Ta3N5 (#63), N_{i}
functional: ML-r2SCAN with HSE06 band edges
remark: further charges may be stable
transition level above valence band (+1/0): 1.14 eV

film of HfIr3 on AlGaN2(000-1)
functional: ML-DFT-r2SCAN
interface energy: 1.75 J/m²

KNaTiF6 (#33)
functional: ML-DFT-r2SCAN
electron effective mass: 46 m_e

amorphous Sr0.8Y0.2O1.1 on monolayer MoSe2
functional: ML-r2SCAN with hybrid band edges
remark: a learned potential made the glass; this method failed a lab check
electron barrier: 2.79 eV

MnTiO3 (#1), Va_{O} (q = 0), oxygen-rich environment
functional: ML-r2SCAN+U
formation energy: 5.73 eV

Ag2SrO4 (#88), Va_{Ag}
functional: ML-DFT-HSE06
remark: further charges may be stable
transition level above valence band (0/-1): 1.89 eV

Si0.5625Ge0.4375/Zn0.6875Mg0.3125Se on GaAs0.6875P0.3125(110)
functional: ML-HSE06 + spin-orbit coupling
remark: this method failed a lab check
hole barrier from the first layer into the second: 1.35 eV

tetragonal Ni2B(101) on trigonal SiO2(10-10)
functional: ML-r2SCAN+rVV10
remark: this method failed a lab check
work of separation: 2.52 J/m²

Pnma NiGe(001) on Ibam Ba2ZnBi2(110)
functional: ML-r2SCAN+rVV10 with HSE06 band edges
remark: this method failed a lab check
electron barrier: 0.16 eV

amorphous Si–Sb–Te (11 at.% Si, 43 at.% Sb and 46 at.% Te)
functional: ML-r2SCAN+rVV10
remark: a learned potential made the glass
formation energy: 0.06 eV/atom

cubic Na2Se(110)/orthorhombic SiS2(110) heterojunction
functional: ML-r2SCAN+rVV10 with HSE06 band edges
valence offset (film less substrate): 1.81 eV

VSi2 on diamond(110)
functional: ML-DFT-r2SCAN
interface energy: 4.06 J/m²

KTa0.75Sb0.25O3/BiGaO3 on PrScO3(001)
functional: an ML model of a dielectric-dependent hybrid + spin-orbit coupling
remark: this method failed a lab check
electron barrier from the first layer into the second: 0.10 eV

amorphous Hf64Sn21Cu15 oxide
functional: ML-r2SCAN+rVV10
remark: a learned potential made the glass
Young's modulus: 135 GPa

FeGa2(PO4)3 (C2), at 300 K
functional: ML-r2SCAN+U
isotopically pure lattice thermal conductivity: 2.01 W/(m K)

film of NbB on Cd2SeTe(001)
functional: ML-DFT-r2SCAN
interface energy: 1.47 J/m²